These calculated values have been blurred a little, so none is exact.

We report the approximate r²SCAN upper bound on the 3D migration barrier for interstitial vanadium diffusion in 4H-silicon carbide (P6₃mc, 2+ charge state, unpaired electrons: 3) as about 4.1 eV.
Checked the approximate r²SCAN segregation energy from bulk In₀.₅Ga₀.₅P for zinc incorporated on aluminum, gallium or indium sites at the interface between In₀.₅Al₀.₅P and the In₀.₅Ga₀.₅P(001) substrate (incorporated dose: 1.55x10^14 at/cm2) and got about 0.03 eV.
For a system consisting of N on the O site in cubic yttrium oxide (Ia3̄), the approximate PBE0 (+4/+2) defect level above the top of the valence band is 1.71 eV.
We report the approximate HSE06 + spin-orbit coupling valence-band edge of GaAs above that of Al₀.₃₇₅Ga₀.₆₂₅As for the GaAs/AlₓGa₁₋ₓAs (x = 0.375) interface (substrate: GaP₀.₆₂₅Sb₀.₃₇₅(001)) as about 0.3 eV.
With exchange and correlation described by approximate dielectric-dependent hybrid + spin-orbit coupling, the conduction-band edge of PbZr₀.₂₅Hf₀.₇₅O₃ above that of LaAl₀.₂₅Y₀.₇₅O₃ for the LaAlₓY₁₋ₓO₃ (x = 0.25)/PbZrₓHf₁₋ₓO₃ (x = 0.25) interface (substrate: PbZr₀.₂₅Hf₀.₇₅O₃(001)) (remark: this method failed a lab check: barrier for electrons) is -2.64 eV.
Method: approximate HSE; property: migration barrier E_m in the [0 1 0] direction; structure: interstitial Na diffusion in orthorhombic yttrium fluoride (Pnma, 1+ charge state); value: about 1.07 eV.
We report the approximate HSE06 (VASP, unrelaxed, k points: 2) ΔE_seg (bulk reference) for a-Ti₀.₅₀Si₀.₅₀/Si contact sample #4 with Si-site As in the film (site #1, neighbors 1 × Ti, 3 × Si) as -1.17 eV.
For P-62m CaP(10-10) on F-43m HfPdSn(110), the interfacial work of separation expected from approximate r2SCAN+rVV10 is 2.43 J/m².
Entry for the Mg–N complex (Mg_Ga–N_P) in zinc blende gallium phosphide: approximate r²SCAN E_b ((Mg_Ga-N_P)⁻¹ from Mg_Ga⁻¹ + N_P⁰, energy cost of separating the pair) = about 0.99 eV.
Within approximate r²SCAN, the work per unit area to separate the interface without relaxation for the amorphous Al₂O₃–crystalline Al₃W interface, interfacial oxygen 2 nm⁻² (remark: a learned potential made the glass) comes to about 2.0 J/m².
For the segregation energy from bulk Si₀.₇₅Ge₀.₂₅ of the Si-on-Si₀.₇₅Ge₀.₂₅(001) heterojunction with Al incorporated on an interfacial Ge or Si lattice site (incorporated dose: 0.83x10^14 at/cm2) (remark: the alloy is an ordered stand-in), approximate r²SCAN yields 0.1 eV.
